Neither calculated nor measured, every value below is a machine-learned model's estimate of what the named method would find. Some random noise has been added.

For a system consisting of the nearest-neighbour configuration of Mg occupying one Ge site and the Ga-on-Ge substitution in SiGe, ordered as zinc blende (the real alloy is random), the estimated HSE06 binding energy (separated minus paired, all defects neutral) is about 0.72 eV.
Property: pairwise binding energy; system: substitutional F on the O site and the Cl-on-O substitution side by side in GeO2 (P3121) (remark: all defects neutral); estimated HSE06 value: 0.6 eV.
For La2O3 (P-3m1) with one W atom in place of a host La atom sitting right next to the Bi_O substitutional defect, the binding energy (cost of moving the two defects far apart, all species neutral) at the estimated HSE06 level of theory is 1.9 eV.
Estimated r2SCAN bulk-to-interface segregation energy for a single In atom replacing Si at the interface between NiGe and SiGe(001) (remark: an idealized interface): about -0.7 eV.
The short answer is that the estimated HSE06 pair dissociation energy (energy needed to split the neutral pair into isolated neutral defects) for one P atom in place of a host Si atom immediately neighbouring one Hf atom in an interstitial position in SiGe, ordered as zinc blende (the real alloy is random) is about 0.9 eV.
